Compound; Symmetry; Theory; Real dielectric function ε1(633 nm)
Zr3Zn4In6Pd2Rh3; P-62m; ML-r²SCAN; 1.0
SnNi₆Zr; P4/mmm, No. 123; ML-r²SCAN; -10.1
ZrNbMn; I4mm; ML-r²SCAN; -3.1
Rh₉MgLa₂; R-3m, No. 166; ML-r²SCAN; -10.0
Al₅Ir₂; C2/c, No. 15; ML-r²SCAN; 9.8
Sn₂Al₃InY₃; P-62m, No. 189; ML-r²SCAN; 1.5
Sc₃Ho; Pm-3m, No. 221; ML-r²SCAN; -2.7
W₃ZrB₄; Pmm2, No. 25; ML-r²SCAN; -0.6
InPd₉Mg₂; P4/mmm, No. 123; ML-r²SCAN; -6.5
BiCo₈Nb₅As₄P₂; Fd-3m, No. 227; ML-r²SCAN; 10.3
Pd2MnWZn6; R-3m; ML-r²SCAN; 0.6
Rh₄Pt₅Mg₄; R3m, No. 160; ML-r²SCAN; -12.4